These calculated values have been blurred a little, so none is exact.

As for the C_O–N_O pair in ordered Hf0.5Zr0.5O2 (Pc, ordered alloy structure) (remark: a level of C_O–N_O may be missing), the transition level above valence band (-1/-3) with approximate r²SCAN comes out at about 3.0 eV.
Applied to carbon replacing silicon at site 4 (surrounded by 3 Ti and 3 Si) in atomic plane 1 of sample 13 of an amorphous Ti0.50Si0.50 contact on silicon, approximate HSE06 with spin–orbit coupling gives the shift of the electron barrier as 0.01 eV.
The approximate r²SCAN functional places the partition energy (inside Si0.75Ge0.25 less inside Si) for C in place of Ge or Si at the interface of Si0.75Ge0.25 on Si(110) (1.19×10¹⁴ per cm²) (remark: the alloy is an ordered stand-in) at about -0.08 eV.
Approximate r²SCAN predicts the top of the highest hop in which the guest moves for migration of the Ca_Zn–V_Zn pair in ZnSe (F-43m, zinc-blende, 2- charge state) (remark: The r2SCAN search in 128 sites also met a path whose top is at only about 1.3 eV) to be 0.21 eV.
The approximate r2SCAN+rVV10 with HSE06 band edges functional places the valence offset (film less substrate) for a Ba3Nb2O8 (0001) [R-3m]/Tl2O (0001) [R-3m] junction at -0.9 eV.
Using approximate HSE06 with spin–orbit coupling, we find that the segregation energy from the bulk for phosphorus in place of germanium at site 6, coordinated to 5 Ti and 2 Si, inside the amorphous Ti0.50(Si,Ge)0.50 layer contacting the Si0.5Ge0.5 substrate (sample 6) is -1.3 eV.
What does approximate r2SCAN (VASP, relaxed, force limit: 0.01, spin orbit: False) give for the shift of the electron barrier of the Sn dopant occupying Si site 2 in layer 3 of an amorphous Ti0.33(Si,Ge)0.67 contact to Si0.5Ge0.5 (1 Ge and 3 Si nearest neighbors, sample 4)? 0.19 eV.
Going by approximate r²SCAN, the segregation energy (from the interior of GaAs) for beryllium sitting on gallium or indium sites where the In0.25Ga0.75As layer meets the underlying GaAs(001) (sheet concentration of 1.56×10¹⁴ atoms/cm²) should be -0.17 eV.
With the approximate HSE functional, the binding energy (positive if they attract) (between neutral defects) for the Cl_O–Sc_Zr pair in monoclinic ZrO2 (P2_1/c) works out to 5.11 eV.
If you need the segregation energy per defect for a (11-22) grain boundary in Ru with C in hole 1, approximate LDA (Quantum ESPRESSO, on a learned potential's structure, mesh ang: 40) gives about -1.04 eV.
The approximate HSE number for the binding energy (positive if they attract) (In_Ga(0) + Mn_Ga(+2) → In_Ga–Mn_Ga(+2)) of In on Ga's site next to Mn on Ga's site in wurtzite GaN (P63mc) is about 0.13 eV.
What does approximate r2SCAN with hybrid band edges give for the electron barrier of a-Al2Si2O7 on top of Ge (remark: a learned potential made the glass; this method failed its lab check)? about 3.9 eV.
The approximate r²SCAN solute-vacancy binding energy (positive if they attract) for Ta migration by the vacancy mechanism in Mo (Im-3m, bcc, on Mo's site, paired with a vacancy of Mo) is -0.04 eV.
Applied to the MoSeS/Mo0.75W0.25S2 vdW heterojunction (remark: this method failed a lab check: barrier for holes), approximate r2SCAN+rVV10 with HSE06 band edges gives the hole barrier from the lower sheet into the upper as about 0.43 eV.
Using approximate HSE, we find that the segregation energy (from the interior of In0.5Al0.5P) for the In0.5Al0.5P/In0.5Ga0.5P(001) heterostructure with an interfacial P atom replaced by Sb (sheet concentration of 1.55×10¹⁴ atoms/cm²) is about -0.21 eV.
